Machine-learning estimates, not calculations

At the ML-estimated r2SCAN+rVV10 level, BaS(100) (Fm3̄m) grown on LiC(011) (Immm) shows an interfacial work of separation of 0.49 J/m^2. At the ML-estimated r2SCAN+rVV10 level, PaIr₃(100) (Pm3̄m) grown on Mo₂B(101) (I4/mcm) shows an interfacial work of separation of 5.29 J/m^2. At the ML-estimated r2SCAN+rVV10 level, Ti₆Ge₅(110) (Ibam) grown on Ti₅Al₂C₃(0001) (R3̄m) shows an interfacial work of separation of 4.06 J/m^2. At the ML-estimated r2SCAN+rVV10 level, Fm-3m ThGe(100) on I-42d CdGeAs2(101) (remark: this method failed a lab check: work of separation) shows an interfacial work of separation of 1.13 J/m^2. According to ML-estimated r2SCAN+rVV10, SrMg(110) (Pm3̄m) grown on Fe₃Al₂Si₄(010) (Cmcm) has an interfacial work of separation of 2.2 J/m^2. According to ML-estimated r2SCAN+rVV10, Fm-3m Cu(111) on R-3m Bi4Te3(10-14) (remark: this method failed a lab check: work of separation) has an interfacial work of separation of 1.49 J/m^2. At the ML-estimated r2SCAN+rVV10 level, AgGaSe₂(110) (I4̄2d) grown on CsICl₂(011̄2) (R3̄m) shows an interfacial work of separation of 0.32 J/m^2. According to ML-estimated r2SCAN+rVV10, InBr(110) (Cmcm) grown on V₂O₅(001) (P2₁/m) has an interfacial work of separation of 0.44 J/m^2. According to ML-estimated r2SCAN+rVV10, DyH₂(111) (Fm3̄m) grown on V₃Sn(111) (Pm3̄n) has an interfacial work of separation of 2.61 J/m^2. At the ML-estimated r2SCAN+rVV10 level, YB₁₂(110) (Fm3̄m) grown on ZrSiSe(001) (P4/nmm) shows an interfacial work of separation of 0.9 J/m^2. At the ML-estimated r2SCAN+rVV10 level, V₃B₂(100) (P4/mbm) grown on In₄Se₃(010) (Pnnm) (remark: this method failed a lab check: work of separation) shows an interfacial work of separation of 2.03 J/m^2. At the ML-estimated r2SCAN+rVV10 level, AuZn(111) (Pm3̄m) grown on HoTl(100) (Pm3̄m) shows an interfacial work of separation of 3.11 J/m^2. According to ML-estimated r2SCAN+rVV10, Pnma PtGe(011) on R-3m PdCoO2(0001) has an interfacial work of separation of 3.62 J/m^2. According to ML-estimated r2SCAN+rVV10, Cmmm Nb5B6(010) on Ibam Ba2ZnBi2(010) (remark: this method failed a lab check: work of separation) has an interfacial work of separation of 1.59 J/m^2. According to ML-estimated r2SCAN+rVV10, Ti₃AlC(100) (Pm3̄m) grown on PrHg(110) (Pm3̄m) has an interfacial work of separation of 2.15 J/m^2. According to ML-estimated r2SCAN+rVV10, P63/mmc MoSe2(0001) on Fm-3m KH(100) has an interfacial work of separation of 0.32 J/m^2. According to ML-estimated r2SCAN+rVV10, the TiAl(101)/VN(001) interface (remark: this method has passed no lab check, and failed one on pairs that react) has an interfacial work of separation of 2.48 J/m^2. According to ML-estimated r2SCAN+rVV10, Pb(110) (Fm3̄m) grown on Mo₃B₂(201) (P4/mbm) has an interfacial work of separation of 2.07 J/m^2. According to ML-estimated r2SCAN+rVV10, NbIr(100) (P4/mmm) grown on Zr₃Te(110) (I4̄) has an interfacial work of separation of 5.81 J/m^2. According to ML-estimated r2SCAN+rVV10, LaPb₃(100) (Pm3̄m) grown on TlI(001) (Cmcm) (remark: this method failed a lab check: work of separation) has an interfacial work of separation of 0.7 J/m^2. At the ML-estimated r2SCAN+rVV10 level, Fm-3m YH2(111) on Pbam Ca2SnO4(010) (remark: this method failed a lab check: work of separation) shows an interfacial work of separation of 2.33 J/m^2. According to ML-estimated r2SCAN+rVV10, YPd₃(111) (Pm3̄m) grown on CaI₂(0001) (P3̄m1) (remark: this method failed a lab check: work of separation) has an interfacial work of separation of 0.49 J/m^2. According to ML-estimated r2SCAN+rVV10, TiTe₂(0001) (P3̄m1) grown on Ni(100) (Fm3̄m) has an interfacial work of separation of 1.72 J/m^2. According to ML-estimated r2SCAN+rVV10, K₂SnCl₆(100) (Fm3̄m) grown on MgH₂(110) (P4₂/mnm) has an interfacial work of separation of 0.31 J/m^2.